Estimated by a model fitted to DFT

At the estimated HSE06 hybrid DFT level, C on O's site next to interstitial H in cubic Y2O3 (Ia-3) shows a binding energy Eb (C_O[1−] + Hᵢ[1+] -> (C_O–Hᵢ)[0], isolated defects minus complex) of 1.75 eV.
According to ML-predicted HSE06 hybrid DFT, Co at an interstitial site neighboring a substitutional Al impurity at the Ga site (Coᵢ–Al_Ga) in beta-gallium(III) oxide has a binding energy Eb (n-type limit, EF = Ec, isolated defects minus complex) of -0.04 eV.
According to ML-HSE06 hybrid DFT, a substitutional Ta impurity at the Ga site neighboring a substitutional Hf impurity at the Ga site (Ta_Ga–Hf_Ga) in α-gallium nitride has a binding energy Eb (p-type limit, EF = Ev, isolated defects minus complex) of -0.8 eV.
According to ML-estimated HSE06 hybrid DFT, a substitutional Sn impurity at the Ga site neighboring As on the Ga site (Sn_Ga–As_Ga) in zinc blende gallium arsenide (F4̄3m) has a binding energy Eb (As_Ga[1+] + Sn_Ga[1+] -> (As_Ga–Sn_Ga)[2+], isolated defects minus complex) of -0.25 eV.
According to estimated HSE06 hybrid DFT, a substitutional W impurity at the In site neighboring a substitutional Be impurity at the In site (W_In–Be_In) in IGZO (P2/m) (ordered alloy phase) has a binding energy Eb (p-type limit, EF = Ev, isolated defects minus complex) of 0.23 eV.
At the estimated HSE06 hybrid DFT level, vanadium at an interstitial site neighboring a substitutional Mg impurity at the Hf site in ferroelectric orthorhombic hafnia shows a binding energy Eb (EF = Ev + Eg/2, isolated defects minus complex) of 1.71 eV.
At the surrogate HSE06 hybrid DFT level, P on C's site next to Te on Si's site in 4H-SiC (P63mc) shows a binding energy Eb (P_C[1+] + Te_Si[0] -> (P_C–Te_Si)[1+], isolated defects minus complex) of 0.34 eV.
At the estimated HSE06 hybrid DFT level, Nb on In's site next to interstitial F in zinc-blende InP (F-43m) shows a binding energy Eb (Nb_In[2+] + Fᵢ[1−] -> (Nb_In–Fᵢ)[1+], isolated defects minus complex) of 0.86 eV.
At the surrogate HSE06 hybrid DFT level, Ta on Zn's site next to interstitial Zn in wurtzite ZnO (P63mc) shows a binding energy Eb (neutral defects, isolated defects minus complex) of 0.11 eV.
At the ML-predicted HSE06 hybrid DFT level, C at an interstitial site neighboring a substitutional Be impurity at the Al site (Cᵢ–Be_Al) in α-aluminum oxide (R3̄c) shows a binding energy Eb (neutral defects, isolated defects minus complex) of 4.33 eV.
At the ML-predicted HSE06 hybrid DFT level, Mn at an interstitial site neighboring substitutional Mg (Mnᵢ–Mg_Si) in diamond cubic silicon shows a binding energy Eb (neutral defects, isolated defects minus complex) of 2.61 eV.
According to ML-HSE06 hybrid DFT, C on N's site next to Cd on Al's site in wurtzite AlN (P63mc) has a binding energy Eb (C_N[1−] + Cd_Al[1−] -> (C_N–Cd_Al)[2−], isolated defects minus complex) of -0.69 eV.